Estimated by a model fitted to DFT

ML-HSE run on monoclinic HfO2 in P21/c, interstitial Co next to interstitial Fe (remark: shallow levels aren't counted) finished: charge-state transition level (1−/2−) referenced to the VBM = 5.6 eV
estimated HSE run on hexagonal La2O3 in P-3m1, C on La's site next to Si on La's site (remark: shallow levels aren't counted) finished: charge-state transition level (4−/6−) referenced to the VBM = 4.85 eV
ML-estimated HSE run on bixbyite In2O3 in Ia-3, Mg_{In}-Na_{In} complex (remark: shallow levels aren't counted) finished: charge-state transition level (1+/0) referenced to the VBM = 0.42 eV
ML-HSE run on β-Ga2O3 in C2/m, S on O's site next to interstitial O (remark: shallow levels aren't counted) finished: charge-state transition level (4+/2+) referenced to the VBM = 1.24 eV
ML-predicted HSE run on beta-CSi, B_{Si}-Co_{i} complex (remark: shallow levels aren't counted) finished: charge-state transition level (1+/0) referenced to the VBM = 1.52 eV
surrogate HSE run on cubic O3Sc2 in Ia-3, As_{O}-H_{i} complex (remark: shallow levels aren't counted) finished: charge-state transition level (0/2−) referenced to the VBM = 4.38 eV
estimated HSE run on alpha-CaF2, Ca_{i}-Cu_{i} complex (remark: shallow levels aren't counted) finished: charge-state transition level (1+/0) referenced to the VBM = 9.23 eV
ML-predicted HSE run on alpha-OSn in P4/nmm, K_{Sn}-Zn_{Sn} complex (remark: shallow levels aren't counted) finished: charge-state transition level (0/1−) referenced to the VBM = 0.15 eV
estimated HSE run on GaInO4Zn in P2/m, Si_{O}-Te_{O} complex, ordered alloy structure (remark: shallow levels aren't counted) finished: charge-state transition level (2+/1+) referenced to the VBM = 1.93 eV
ML-HSE run on diamond cubic Si in Fd-3m, Au on Si's site next to Mg on Si's site (remark: shallow levels aren't counted) finished: charge-state transition level (1+/0) referenced to the VBM = 0.17 eV
ML-HSE run on zinc-blende AsGa in F-43m, I_{As}-O_{As} complex (remark: shallow levels aren't counted) finished: charge-state transition level (3+/1+) referenced to the VBM = 0.24 eV
estimated HSE run on wurtzite GaN, C_{N}-F_{N} complex (remark: shallow levels aren't counted) finished: charge-state transition level (1+/1−) referenced to the VBM = 3.03 eV
ML-predicted HSE run on alpha-quartz GeO2, Cd_{Ge}-V_{O} complex (remark: shallow levels aren't counted) finished: charge-state transition level (2+/1+) referenced to the VBM = 0.72 eV
ML-predicted HSE run on diamond (C), Si_{C}-N_{i} complex (remark: shallow levels aren't counted) finished: charge-state transition level (1+/0) referenced to the VBM = 1.77 eV
ML-predicted HSE run on rutile O2Sn in P42/mnm, Na_{Sn}-Nb_{Sn} complex (remark: shallow levels aren't counted) finished: charge-state transition level (1−/2−) referenced to the VBM = 1.29 eV
ML-predicted HSE run on β-N4Si3 in P63/m, In_{Si}-V_{Si} complex (remark: shallow levels aren't counted) finished: charge-state transition level (1−/2−) referenced to the VBM = 1.83 eV
surrogate HSE run on zircon (O4SiZr), Al_{Si}-Be_{Zr} complex (remark: shallow levels aren't counted) finished: charge-state transition level (1+/0) referenced to the VBM = 0.49 eV
surrogate HSE run on baddeleyite (O2Zr), P_{Zr}-Fe_{i} complex (remark: shallow levels aren't counted) finished: charge-state transition level (0/1−) referenced to the VBM = 3.98 eV
ML-predicted HSE run on low quartz (O2Si), Ga_{O}-C_{i} complex (remark: shallow levels aren't counted) finished: charge-state transition level (1+/0) referenced to the VBM = 4.24 eV
surrogate HSE run on zinc-blende SiGe in F-43m, Se on Ge's site next to a vacancy of Ge, an ordered alloy (remark: shallow levels aren't counted) finished: charge-state transition level (1+/0) referenced to the VBM = 0.19 eV
surrogate HSE run on ZnTe in F-43m, interstitial F next to interstitial F (remark: shallow levels aren't counted) finished: charge-state transition level (0/2−) referenced to the VBM = 0.68 eV
surrogate HSE run on anatase TiO2 in I41/amd, Zn on Ti's site next to a vacancy of O (remark: shallow levels aren't counted) finished: charge-state transition level (2+/0) referenced to the VBM = 1.02 eV
ML-HSE run on h-BN in P63/mmc, O on N's site next to Y on B's site (remark: shallow levels aren't counted) finished: charge-state transition level (0/1−) referenced to the VBM = 5.05 eV
ML-estimated HSE run on rhombohedral perovskite AlLaO3, Al_{O}-Ga_{La} complex (remark: shallow levels aren't counted) finished: charge-state transition level (1+/1−) referenced to the VBM = 3.62 eV